Calculated results with some random noise added

* diamond-cubic Ge, In–N defect pair (InGe–NGe): approximate HSE06 binding energy (positive = bound) for Fermi level at the conduction band minimum 0.93 eV
* monoclinic ZrO2 in No. 14, substitutional N on the O site (NO): approximate HSE06 (2+/-) defect level below the bottom of the conduction band 3.59 eV
* rock salt MgO in No. 225, S_i diffusion, charge state +2: approximate HSE06 migration energy in the (1 1 1) plane 0.37 eV
* diamond (C), Al–Si defect pair (AlC–SiC): approximate HSE06 binding energy (positive = bound) for Fermi level at the valence band maximum 1.44 eV
* beta-Ga2O3, gallium–oxygen divacancy (VGa–VO): approximate HSE06 (remark: a lower state of v_Ga–v_O(+2) may be missing; v_Ga–v_O can rearrange into a lower defect) (2+/0) defect level above the top of the valence band 1.44 eV
* ordered Hf0.5Zr0.5O2 in No. 7, Mg–N defect pair (MgHf–NO), ordered alloy phase: approximate HSE06 (-/3-) defect level above the top of the valence band 2.85 eV
* zinc blende GaP, substitutional Te on the P site (TeP): approximate HSE06 (remark: the host may rearrange around Te_P(-1); at or just beyond a band edge in HSE06) (+/-) defect level above the top of the valence band 2.57 eV
* monoclinic HfO2, Al–Ca defect pair (AlHf–CaHf): approximate HSE06 (remark: the host may rearrange around Al_Hf–Ca_Hf(-1)) (-/3-) defect level above the top of the valence band 1.86 eV
* orthorhombic Si2N2O in No. 36, Sn_i diffusion, charge state +2: approximate HSE06 migration barrier along [0 0 1] 1.18 eV
* diamond cubic Si in No. 227, Se–Zn defect pair (SeSi–ZnSi): approximate HSE06 binding energy (positive = bound) for neutral pair from neutral constituents 3.08 eV
* corundum (Al2O3), C–Y defect pair (CO–YAl): approximate HSE06 (0/-) defect level above the top of the valence band 4 eV
* BN in F-43m, C on B's site next to a vacancy of B: approximate HSE06 (0/-) defect level above the top of the valence band 3.29 eV
* wurtzite GaN, Ge–vacancy defect pair (GeGa–VGa): approximate HSE06 binding energy (positive = bound) for neutral pair from neutral constituents 2.81 eV
* wurtzite AlN in No. 186, Al-vacancy-assisted migration of Al-site Zn, charge state -4: approximate r2SCAN (remark: The guest and the vacancy have formal charges of one sign, so they may repel, and be kept together only by the definition) migration energy in the (0 0 1) plane 2.9 eV
* 3C-SiC in No. 216, Si-vacancy-assisted migration of Si-site Sn, charge state +1, unpaired electrons: 1: approximate HSE06 ΔE_m for 3D migration 8.22 eV
* 2H-WSe2 in P63/mmc, P on Se's site next to Ta on W's site: approximate HSE06 binding energy (positive = bound) for P_Se^{-} + Ta_W^{-} → (P_Se-Ta_W)^{2-} -1.16 eV
* ordered crystalline ZnGaInO4 in No. 10, interstitial vanadium diffusion, charge state +4, unpaired electrons: 1: approximate HSE06 (remark: In r2SCAN a form with the displaced host atom further from the guest, or the host further rearranged, lies up to 0.4 eV below the lowest compact form) migration barrier along [0 1 0] 1.22 eV
* TiO2 in I41/amd, La migration by the interstitial mechanism, anatase, charge +3: approximate r2SCAN migration energy in the (0 0 1) plane 1.35 eV
* zinc-blende ZnSe in F-43m, vacancy of Zn next to a vacancy of Zn: approximate HSE06 (remark: v_Zn–v_Zn(0) can rearrange into a lower defect; the host may rearrange around v_Zn–v_Zn(0); v_Zn–v_Zn can rearrange into a lower defect) binding energy (positive = bound) for V_Zn^{0} + V_Zn^{0} → (V_Zn-V_Zn)^{0} 1.22 eV
* zinc-blende CdTe in F-43m, Ag on Cd's site next to Cl on Te's site: approximate HSE06 binding energy (positive = bound) for Fermi level in the middle of the gap 0.23 eV
* cuprite Cu2O in No. 224, Zn_i diffusion, charge state 0: approximate HSE06 ΔE_m for 3D migration 1.12 eV
* α-quartz SiO2 in No. 154, Mg–S defect pair (MgSi–SO): approximate HSE06 binding energy (positive = bound) for Mg_Si^{-} + S_O^{0} → (Mg_Si-S_O)^{-} 2.04 eV
* hexagonal La2O3 in No. 164, N–Y defect pair (NO–YLa): approximate HSE06 binding energy (positive = bound) for N_O^{0} + Y_La^{0} → (N_O-Y_La)^{0} 0.27 eV
* zinc blende GaAs in No. 216, Si–H defect pair (Si_As–H_i): approximate HSE06 binding energy (positive = bound) for neutral pair from neutral constituents 2.46 eV
* zincite (ZnO), Cu–Sn defect pair (CuZn–SnZn): approximate HSE06 binding energy (positive = bound) for neutral pair from neutral constituents 0.57 eV
* rutile SnO2 in No. 136, Zn–Zn defect pair (ZnSn–ZnSn): approximate HSE06 (remark: the host may rearrange around Zn_Sn–Zn_Sn(0)) binding energy (positive = bound) for neutral pair from neutral constituents 1.79 eV